Task: estimate the ML-r²SCAN+rVV10 with HSE06 band edges result for P21/c tantalum oxynitride (100) with a Fm-3m lanthanum(111) overlayer (remark: this method failed a lab check).
Answer: n-type SBH 0.39 eV

Q: What does ML-r²SCAN+rVV10 give for zirconium diselenide monolayer supported on tungsten(111)?
A: The ideal work of separation (unrelaxed) is 1.98 J/m2.

Task: estimate the ML-DFT-r2SCAN result for the (1 0 -1) face of CaScHfN3 (C2/m).
Answer: IP 3.54 eV

Task: estimate the ML-r²SCAN+rVV10 with HSE06 band edges result for Pnma dicalcium silicate (010) covered by Pm-3m strontium titanate (110).
Answer: valence band offset Ev(SrTiO3) − Ev(Ca2SiO4) 0.49 eV

Q: What does ML-r²SCAN+rVV10 give for amorphous As24Hf43Se33 (remark: a learned potential made the glass)?
A: The energy of formation is -1.09 eV atom⁻¹.

Q: What does an ML model of a dielectric-dependent hybrid+SOC give for β-Al1.25In0.5Ga0.25O3/β-Al1.25Ga0.75O3 on β-In0.25Ga1.75O3(010) (remark: this method failed a lab check)?
A: The conduction band offset Ec(β-Al1.25Ga0.75O3) − Ec(β-Al1.25In0.5Ga0.25O3) is 0.76 eV.

Q: What does ML-DFT-r2SCAN give for K2BaSrP6O18 (P-1) (remark: without LO-TO splitting)?
A: The maximum zone-center phonon frequency (no LO-TO splitting) is 1317 cm-1.

Q: What does ML-HSE06+SOC give for the MgS1−xSex (x = 0.0625)/In0.3125Al0.125Ga0.5625As0.9375P0.0625 heterojunction, pseudomorphic on GaAs(110) (remark: this method failed a lab check)?
A: The valence band offset Ev(MgS0.9375Se0.0625) − Ev(In0.3125Al0.125Ga0.5625As0.9375P0.0625) is -2.49 eV.